Approximate values from a learned model for real and hypothetical materials (not first-principles results):

amorphous 37Al$_2$O$_3$·35.6MgO·27.4BaO was studied in ML-r2SCAN+rVV10 (remark: a learned potential made the glass), where its mass per unit volume equals 3.66 g/cm³.